Within ML-DFT (r2SCAN), ZrFeP2 in P-3m1 is found to have a lowest principal unscreened plasma frequency of 2.13 eV.
Within ML-DFT (r2SCAN), CaRh4Si4 in No. 86 is found to have an ε_2^inter(5 eV) of 7.85.
La10Zr3Be2N5 in No. 156 was studied in ML-DFT (r2SCAN), where its net spin moment equals 0.002 μB per atom.
Y2AuTi3Al4 in No. 115 was studied in ML-DFT (r2SCAN), where its formation energy with SOC equals -0.43 eV atom⁻¹.
ordered Rb0.375K0.625Cl in No. 166 was studied in ML-r2SCAN+SOC, where its valence-band spin splitting Δ_v equals 0.00 meV.
Ti4Fe9Ga3 in No. 44 was studied in ML-DFT (r2SCAN), where its perceptual lightness L* equals 78.2.
Within ML-r2SCAN+rVV10, Sc3Se4S2 in No. 1 (at a temperature of 300 K) is found to have a wave-like tunneling share of κ_L in percent of 10.2.
Within ML-r2SCAN+rVV10, C12H12F3NO3S in No. 1 is found to have a theoretical density of 1.62 g cm⁻³.
Within ML-DFT (r2SCAN), BaHf15S31 in No. 1 is found to have a predicted energy gap including spin-orbit interaction of 1.44 eV.
Within ML-DFT (r2SCAN), Ca2Ga8As in No. 38 is found to have an unscreened Drude plasma frequency ħω_p of 4.59 eV.
Ba5RhAg in No. 11 was studied in ML-DFT (r2SCAN), where its average interband ε₂ between 800 and 2500 nm equals 25.8.
Cu9Au5 in No. 12 was studied in ML-DFT (r2SCAN), where its elastic constant C11 equals 219 GPa.